| crystal | space group | system | method | remark | result |
|---|---|---|---|---|---|
| C28H24N6(2 -2 1) | P-1 | - | ML-r²SCAN+rVV10 | - | surface energy σ 0.12 J/m² |
| Be3HgSe3S | Cm | carriers: electrons | ML-HSE06 with spin-orbit coupling where it matters, over all directions | - | average electron effective mass 0.33 mₑ |
| Fe2PdTa4S12 | C2/m | - | ML-r²SCAN+rVV10 | - | ωp 0.87 eV |
| film of CaPdF6(01-12) on InGaAs2(001) [zincblende (100)], coincidence cell 2 | - | - | ML-r²SCAN+rVV10 with HSE06 band edges | - | valence band step from InGaAs2 to CaPdF6 -3.68 eV |
| ScAlN2(010) [wurtzite (10-10)]/cubic LaAlO3(110) stack | - | - | ML-r²SCAN+rVV10 | this method failed a lab check | work of separation 1.72 J/m² |
| Cd2SbAs | Pca21 | - | ML-r²SCAN+rVV10 | - | bulk modulus K 54 GPa |
| 4H-SiC with an a-B0.8In0.2O1.29Dy0.14 overlayer | - | - | ML-r²SCAN with hybrid band edges | a learned potential made the glass; this method failed a lab check; 4f levels left out | conduction-edge offset (barrier for electrons) 0.61 eV |
| amorphous Si88B12 oxynitride with 35% N | - | - | ML-r²SCAN+rVV10 | a learned potential made the glass | formation energy per atom -2.15 eV/atom |
| LiCd2GaSe4 | Cm | - | ML-r²SCAN+rVV10 | - | average electron effective mass 0.155 mₑ |
| SmTaO4 | C2/c | native Ta interstitial | ML-DD-RSH-CAM | further charges may be stable; 4f levels left out | (0/+) defect level above the top of the valence band 5.18 eV |
| SbGa7O12 | P1 | - | ML-HSE06 hybrid DFT | - | predicted energy gap 3.34 eV |
| RuAl2(111)/CaO(100) stack | - | - | ML-r²SCAN+rVV10 | this method failed a lab check | work of separation 1.18 J/m² |
| SrHf0.75Ti0.25O3/Ca0.5Pb0.5HfO3, coherently strained to (001)-oriented La0.5Bi0.5LuO3 | - | - | an ML model of a dielectric-dependent hybrid with spin–orbit coupling | this method failed a lab check | valence band step from Ca0.5Pb0.5HfO3 to SrHf0.75Ti0.25O3 -1.07 eV |
| indium in molybdenum at 450 K | - | - | ML-r2SCAN meta-GGA | - | segregation free energy at grain boundaries (ΔF_seg) -0.95 eV |
| Ge4IrAu7 | I4/mmm | Au interstitial migration, path: the easiest | ML-r²SCAN on a learned potential's paths | - | Em 0.35 eV |
| In0.375Ga0.625As0.75P0.25/AlSb, coherently strained to (001)-oriented InP | - | - | ML-HSE06 with spin–orbit coupling | this method failed a lab check | valence band step from AlSb to In0.375Ga0.625As0.75P0.25 -0.43 eV |
| Cs2TeBr6(100)/rhombohedral Al2O3(0001) stack | - | - | ML-r²SCAN+rVV10 | this method failed a lab check | work of separation 0.44 J/m² |
| Sr3Te4Mo2O15 | Pm | - | ML-r2SCAN meta-GGA | without LO-TO splitting | ω_max(Γ) 862 cm^-1 |
| Cr(110)/rutile-type SnO2(100) | - | - | ML-r²SCAN+rVV10 with HSE06 band edges | - | Ec − EF at the interface -0.54 eV |
| HgGaO2(1 1 -2) | P2/m | - | ML-r2SCAN meta-GGA | - | E_vac − E_VBM 5.99 eV |
| InAlAs (In fraction 0.5)/Al0.25Ga0.75As0.75Sb0.25, coherently strained to (001)-oriented InP | - | - | ML-HSE06 with spin–orbit coupling | this method failed a lab check | conduction band step from In0.5Al0.5As to Al0.25Ga0.75As0.75Sb0.25 0.00 eV |
| BeCl2 | Ibam | H interstitial, in the growth that favours it most | ML-r²SCAN+rVV10 with HSE06 band edges | further charges may be stable | E_form (EF at midgap) 2.90 eV |
| BaPd(010) on a BiOCl(001) substrate | - | - | ML-r²SCAN+rVV10 with HSE06 band edges | this method failed a lab check | Ec − EF at the interface -0.37 eV |
| Ba8P5H(0 0 1) | I-4 | - | ML-r2SCAN meta-GGA | - | surface energy σ 0.54 J/m² |
| ScMo2Mn9 | C2 | - | ML-r2SCAN meta-GGA | - | bulk modulus K 87 GPa |
| amorphous Sc37Zr35Mo28 oxynitride with 23% N | - | - | ML-r2SCAN meta-GGA | a learned potential made the glass | εs 23.9 |
| film of InOF(100) on LaCuO2(11-20), coincidence cell 2 | - | - | ML-r²SCAN+rVV10 with HSE06 band edges | - | valence band step from LaCuO2 to InOF -2.32 eV |
| MnHgCl4 | Pmm2 | - | ML-r2SCAN meta-GGA | - | predicted energy gap 1.78 eV |
| Pr6MoO12 | P-3 | - | ML-r2SCAN meta-GGA | - | average electron effective mass 10.2 mₑ |
| C10H4N2S4 | P21/c | - | ML-r2SCAN meta-GGA | - | bulk modulus K 10.7 GPa |
| VN(100)/GaS monolayer contact | - | - | ML-r²SCAN+rVV10 with HSE06 band edges | this method failed a lab check | Ec − EF at the interface 0.40 eV |
| Nb3Se4(10-10)/AlInAs2(100) [zincblende (110)] stack | - | - | ML-r²SCAN+rVV10 | this method failed a lab check | work of separation 0.92 J/m² |